Estimated by a model fitted to DFT

film of Ag2SO4(111) on hexagonal Si3N4(11-20) by ML-estimated r²SCAN+rVV10 -> work of separation (WoS) 1.41 J/m²
Fd-3m LaMg2(111) on I4/mcm Hf2Ge(112) by ML-estimated r²SCAN+rVV10 -> work of separation (WoS) 2.57 J/m²
film of NbAs2(20-1) on HoN(100) by ML-estimated r²SCAN+rVV10 (remark: this method failed a lab check: work of separation) -> work of separation (WoS) 1.13 J/m²
P6/mmm AlB2(10-11) on P21/c Co2Al9(011) by ML-estimated r²SCAN+rVV10 -> work of separation (WoS) 2.64 J/m²
film of Ni3Se2(01-12) on GaSb(110) by ML-estimated r²SCAN+rVV10 (remark: this method failed a lab check: work of separation) -> work of separation (WoS) 1.21 J/m²
film of Ta2B(101) on HoMg(100) by ML-estimated r²SCAN+rVV10 -> work of separation (WoS) 3.34 J/m²
film of V(100) on Ti(0001) by ML-estimated r²SCAN+rVV10 -> work of separation (WoS) 4.27 J/m²
film of TaSi2(0001) on Fe(111) by ML-estimated r²SCAN+rVV10 -> work of separation (WoS) 4.42 J/m²
Pm-3m HoHg(100) on I41/a SrZnF4(001) by ML-estimated r²SCAN+rVV10 (remark: this method failed a lab check: work of separation) -> work of separation (WoS) 2.4 J/m²
I-43d Y2C3(100) on Fm-3m HoS(100) by ML-estimated r²SCAN+rVV10 -> work of separation (WoS) 1.31 J/m²
Pnma BaBr2(100) on Fd-3m Ge(111) by ML-estimated r²SCAN+rVV10 -> work of separation (WoS) 0.56 J/m²
interface between Ni(111) and Al-terminated LiAlO2(101) by ML-estimated r²SCAN+rVV10 (remark: this method failed a lab check: a work of adhesion's change between two substrates) -> interfacial cleavage energy 1.58 J/m²
Im-3m V(110) on Ia-3d Y3Al5O12(110) by ML-estimated r²SCAN+rVV10 (remark: this method failed a lab check: work of separation) -> work of separation (WoS) 2.37 J/m²
film of Pd2Ge(10-10) on HfTe2(0001) by ML-estimated r²SCAN+rVV10 -> work of separation (WoS) 0.97 J/m²
film of InBi(102) on Cu(100) by ML-estimated r²SCAN+rVV10 -> work of separation (WoS) 1.5 J/m²
I4/mmm La2BiO2(101) on Pnnm CuSe2(010) by ML-estimated r²SCAN+rVV10 -> work of separation (WoS) 1.47 J/m²
film of Ti5Si3(10-10) on Ni3C(01-12) by ML-estimated r²SCAN+rVV10 -> work of separation (WoS) 4.69 J/m²
I4/mcm Mo5Si3(100) on P21 HfZrO4(001) [ferroelectric hafnia (100)] by ML-estimated r²SCAN+rVV10 (remark: this method failed a lab check: work of separation) -> work of separation (WoS) 1.9 J/m²
film of PbBr2(001) on BaZnOS(011) by ML-estimated r²SCAN+rVV10 -> work of separation (WoS) 0.48 J/m²
P63/mmc Hf(10-10) on P63/mmc NiSb(10-10) by ML-estimated r²SCAN+rVV10 -> work of separation (WoS) 3.36 J/m²
film of BaCu2O2(100) on BeTe(110) by ML-estimated r²SCAN+rVV10 -> work of separation (WoS) 0.55 J/m²
Fm-3m ErAs(100) on Pnnm Pd2B(010) by ML-estimated r²SCAN+rVV10 -> work of separation (WoS) 1.78 J/m²
film of NiSi2(111) on AgInO2(01-12) by ML-estimated r²SCAN+rVV10 (remark: this method failed a lab check: work of separation) -> work of separation (WoS) 1.56 J/m²
interface between Hf(0001) and HfSi2(111) by ML-estimated r²SCAN+rVV10 (remark: this method has passed no lab check, and failed one on pairs that react) -> interfacial cleavage energy 4.14 J/m²
film of Au(111) on GaF3(01-12) by ML-estimated r²SCAN+rVV10 (remark: this method failed a lab check: work of separation) -> work of separation (WoS) 0.46 J/m²
P63mc Ru7B3(11-20) on F-43m ScAuSn(110) by ML-estimated r²SCAN+rVV10 (remark: this method failed a lab check: work of separation) -> work of separation (WoS) 3.81 J/m²
film of Nb3S4(10-10) on CaMg2N2(0001) by ML-estimated r²SCAN+rVV10 (remark: this method failed a lab check: work of separation) -> work of separation (WoS) 1.68 J/m²
film of AlAs(100) on AgBr(100) by ML-estimated r²SCAN+rVV10 -> work of separation (WoS) 1.08 J/m²
film of HfB2(10-11) on tetragonal PbTiO3(100) by ML-estimated r²SCAN+rVV10 (remark: this method failed a lab check: work of separation) -> work of separation (WoS) 2.04 J/m²
film of cubic C(100) on RbAlF4(001) by ML-estimated r²SCAN+rVV10 -> work of separation (WoS) 0.23 J/m²
film of Ga(111) on PtAl(110) by ML-estimated r²SCAN+rVV10 -> work of separation (WoS) 2.66 J/m²
Fm-3m Ni(111) on P21/c TaON(100) by ML-estimated r²SCAN+rVV10 (remark: this method failed a lab check: work of separation) -> work of separation (WoS) 1.46 J/m²